All results below come from a machine-learned surrogate that estimates what the named method would give; none is a calculation or measurement. Some random noise has been added.

Next is the N-C pair (N<sub>i</sub>–C<sub>Zr</sub>) in HfZrO<sub>4</sub> (#7, an ordered alloy), where ML-HSE06 puts the E<sub>bind</sub> (positive if bound) for neutral pair from neutral constituents at 1.21 eV.
This section concerns C at an interstitial site adjacent to C incorporated on the P sublattice (C<sub>i</sub>–C<sub>P</sub>) in ZB InP, whose binding energy E<sub>b</sub> (positive = bound) for neutral pair from neutral constituents in ML-HSE06 is 3.5 eV.
ML-HSE06 binding energy E_b (energy released on pairing) for neutral defects for interstitial Pd next to interstitial Pd in 2H-WSe2 (P63/mmc): 0.6 eV.
Q: What is the ML-HSE06 binding energy (positive if they attract) (between neutral defects) for a cobalt–sulfur defect pair (Co_Y–S_i) in C-type yttrium(III) oxide? A: about 2.4 eV.
In ML-HSE06, the pairing energy (neutral defects, positive = bound) associated with the (Mn_i–Mg_Si) defect complex in beta-trisilicon tetranitride is 4.89 eV.
When the vacancy-copper pair (V_{Se}–Cuᵢ) in zinc-blende ZnSe is treated with ML-HSE06, the complex binding energy (energy released on pairing) for neutral defects is about 2.38 eV.
Property: Eb for neutral defects (positive if bound); system: the Hf-Mn pair (Hf_i–Mn_i) in HZO (No. 7, long-range-ordered alloy); ML-HSE06 value: 0.3 eV.
Modelling the Sb(N)–Vac(O) pair in Si₂N₂O (Cmc2₁) with ML-HSE06, one finds that the binding energy (positive if they attract) (between neutral defects) is 0.7 eV.
In ML-HSE06, the binding energy (positive if they attract) (between neutral defects) associated with the vacancy–Ta complex (Vac_Ga–Ta_i) in cubic GaAs is 4.1 eV.
Next is a zirconium–platinum defect pair (Zr_i–Pt_La) in A-lanthanum oxide, where ML-HSE06 puts the pairing energy for neutral defects (positive means attraction) at about 4.45 eV.
The ML-HSE06 pair binding energy for neutral defects (isolated defects minus complex) for a Sb-for-Zn substitution next to a Br-for-O substitution in B4 ZnO is about -0.46 eV.
In this work, the pair binding energy (neutral pair from neutral constituents, > 0 is attractive) for a defect pair of a vanadium interstitial defect and a scandium-for-beryllium substitution in wurtzite beryllium oxide at the ML-HSE06 level is about -0.49 eV.
The ML-HSE06 prediction for the binding energy E_b for neutral pair from neutral constituents (positive = bound) of a vacancy of Se next to interstitial Zr in 2H-WSe2 (P63/mmc) is 2.77 eV.
This section concerns a complex of substitutional S on the O site and substitutional vanadium on the Si site in Si2N2O (disilicon dinitride oxide) (#36), whose binding energy (positive if they attract) (between neutral defects) in ML-HSE06 is -0.1 eV.
For the binding energy (positive if they attract) (between neutral defects) for the (Co$_\text{i}$ + Nb$_\text{i}$) complex in hexagonal La$_2$O$_3$ (P-3m1, #164), the ML-HSE06 value is 1.85 eV.
